Approximate values from a learned model for possibly hypothetical materials (not calculations):

amorphous B58Ti42 oxynitride with 28% N was studied in ML-r2SCAN with HSE06's shift (remark: a learned potential made the glass; this method failed a lab check), where its predicted Tauc-plot optical bandgap equals 3.5 eV.